# ML estimates (not calculations)

Q: What does ML-r2SCAN with HSE06 band edges give for a ScB12/AlN (000-1) stack (remark: this method failed a lab check)?
A: The n-SBH is 1.45 eV.